Surrogate-model predictions

Crystal; Functional; Remark; Work of separation [J/m²]
VSi-ended V3Si(001) (A15 structure)/CuZn(110) interface; surrogate r2SCAN+rVV10; this method has passed no lab check, and failed one on pairs that react; 3.57